Surrogate-model predictions

estimated r²SCAN+rVV10 gives α-Ga(001) on monoclinic ZrSe3(001) (remark: this method failed a lab check: work of separation) an ideal work of separation (W_sep) of 0.68 J m⁻².